At the ML-r²SCAN level, CaSc2 (Fd-3m) shows an electrical resistivity at 300 K of 68 μΩ-cm.
At the ML-PBEsol level, Sr2Zn7In (P-4m2) shows an electrical resistivity at 300 K of 17 μΩ-cm.
According to ML-PBEsol, intermetallic Zr₆MnCo₂Ni₃ (P2₁/m) has an electrical resistivity at 300 K of 92 μΩ-cm.
According to ML-r²SCAN, Nb₂Al₁₀N₉ (niobium aluminum nitride) (P6̄m2) has an electrical resistivity at 300 K of 30 μΩ-cm.
At the ML-r²SCAN level, intermetallic K₂Sn₃ (C2/m) shows an electrical resistivity at 300 K of 90 μΩ-cm.
At the ML-r²SCAN level, K₂Li₂Ta₃ScO₁₂ (R3m) shows an electrical resistivity at 300 K of 57 μΩ-cm.
According to ML-r²SCAN, Zr6O2As (P21/c) has an electrical resistivity at 300 K of 163 μΩ-cm.
At the ML-PBEsol level, YV2 (Fd-3m) shows an electrical resistivity at 300 K of 124 μΩ-cm.
At the ML-r²SCAN level, BaIn (R-3m) shows an electrical resistivity at 300 K of 81 μΩ-cm.
According to ML-r²SCAN, Sr5Y2Zn3Cu24P4Pd16 (I4/mcm) has an electrical resistivity at 300 K of 23 μΩ-cm.
According to ML-r²SCAN, intermetallic Sc₄AgGa₃ (R3̄m) has an electrical resistivity at 300 K of 53 μΩ-cm.
At the ML-r²SCAN level, LiAl₂C₆ (lithium aluminum carbide) (P2₁/m) shows an electrical resistivity at 300 K of 13 μΩ-cm.